Output of a DFT surrogate for possibly hypothetical materials.

- Ca3NiIrO6 (R-3c): ML-r²SCAN+U (remark: without LO-TO splitting) top zone-centre optical mode 678 cm⁻¹
- orthorhombic AgRb2Se4Ta (Fddd), missing silver atom (V(Ag)): ML-r²SCAN+rVV10 with HSE06 band edges (remark: further charges may be stable) (0/-1) CTL above the VBM 0.56 eV